Estimates for ideal, clean interfaces

ML-r2SCAN+rVV10 gives the orthorhombic FeAl3Si2 (110)/TaN (11-20) [P-62m] interface a work of separation of 2.19 J/m². ML-r2SCAN+rVV10 predicts that the rhombohedral TiNb3O6 (10-11)/chalcopyrite-type CuPN2 (110) interface has a work of separation of 1.55 J/m². ML-r2SCAN+rVV10 predicts that I4/mcm Ta2B(001) on P21/c LaTaO4(100) (remark: this method failed a lab check: work of separation) has a work of separation of 1.26 J/m². ML-r2SCAN+rVV10 predicts that the tetragonal CrO2 (100)/hexagonal YSi2 (10-10) interface has a work of separation of 1.87 J/m². ML-r2SCAN+rVV10 predicts that the orthorhombic IrSi (011)/cubic ScSb (100) interface has a work of separation of 1.61 J/m². ML-r2SCAN+rVV10 gives the tetragonal AlInAs2 (100) [zincblende (110)]/tetragonal RuIn3 (101) interface a work of separation of 1.52 J/m². ML-r2SCAN+rVV10 gives the cubic LaNi2 (111)/CaCu5-type ThIr5 (11-21) interface a work of separation of 3.54 J/m². ML-r2SCAN+rVV10 predicts that the hexagonal Mo2GaC (0001)/hexagonal V2AlC (0001) interface has a work of separation of 5.96 J/m². ML-r2SCAN+rVV10 predicts that the ζ-Fe2N-type W2C (101)/cubic Rb2PtCl6 (111) interface (remark: this method failed a lab check: work of separation) has a work of separation of 1.65 J/m². ML-r2SCAN+rVV10 gives the cubic BaMoO3 (110)/orthorhombic LaLuO3 (100) interface (remark: this method failed a lab check: work of separation) a work of separation of 2.73 J/m². ML-r2SCAN+rVV10 gives the hexagonal MgB2 (10-10)/trigonal BaZnO2 (10-10) interface (remark: this method failed a lab check: work of separation) a work of separation of 3.22 J/m². ML-r2SCAN+rVV10 gives TiN (001) bonded to MgB-ended aluminium diboride-structured MgB2 (10−14) (remark: this method has passed no lab check, and failed one on pairs that react) a work of separation of 1.56 J/m². ML-r2SCAN+rVV10 predicts that the hexagonal Zr3Al3C5 (0001)/cubic YP (100) interface has a work of separation of 1.58 J/m². ML-r2SCAN+rVV10 predicts that the monoclinic Nb2Se (001)/orthorhombic GeS (100) interface (remark: this method failed a lab check: work of separation) has a work of separation of 0.59 J/m². ML-r2SCAN+rVV10 predicts that the tetragonal ZrSiS (001)/tetragonal Fe2B (101) interface has a work of separation of 1.32 J/m². ML-r2SCAN+rVV10 gives the rhombohedral BaGeF6 (01-12)/orthorhombic inverse perovskite Sr3SiO (010) interface a work of separation of 1.43 J/m². ML-r2SCAN+rVV10 predicts that the hexagonal YSi2 (10-11)/tetragonal PrOCl (001) interface (remark: this method failed a lab check: work of separation) has a work of separation of 0.3 J/m². ML-r2SCAN+rVV10 predicts that the tetragonal MoB (001)/orthorhombic SrSn (001) interface has a work of separation of 1.79 J/m². ML-r2SCAN+rVV10 predicts that the hexagonal YSi2 (11-20)/cubic ScAs (100) interface has a work of separation of 0.9 J/m². ML-r2SCAN+rVV10 gives the trigonal MgCl2 (0001)/rhombohedral RbNdSe2 (0001) interface a work of separation of 0.18 J/m². ML-r2SCAN+rVV10 gives Fe (110) bonded to HfO2 (101) (tetragonal zirconia type) (remark: this method failed a lab check: a work of adhesion's change between two substrates) a work of separation of 1.75 J/m². ML-r2SCAN+rVV10 gives the hexagonal Ru (10-11)/tetragonal Ca4Sb2O (001) interface (remark: this method failed a lab check: work of separation) a work of separation of 1.97 J/m². ML-r2SCAN+rVV10 gives the tetragonal SrHCl (001)/rhombohedral LiCoO2 (10-14) interface a work of separation of 0.36 J/m². ML-r2SCAN+rVV10 predicts that Fd-3m C(111) on Pnma SrCaGe(100) has a work of separation of 1.79 J/m².